{"compound": "Ba₃Cu₄P₂", "space_group": "C2/m, monoclinic", "method": "ML-DFT (r2SCAN)", "daylight through a 10 nm film [%]": 36.0}
{"compound": "Pt3Cu2In2", "space_group": "C2/m", "method": "ML-DFT (r2SCAN)", "daylight through a 10 nm film [%]": 33.1}
{"compound": "IrN₃", "space_group": "I4₁/amd, tetragonal", "method": "ML-DFT (r2SCAN)", "daylight through a 10 nm film [%]": 37.5}
{"compound": "Zn2In2Ni3B8Pd3", "space_group": "P4mm", "method": "ML-DFT (r2SCAN)", "daylight through a 10 nm film [%]": 21.6}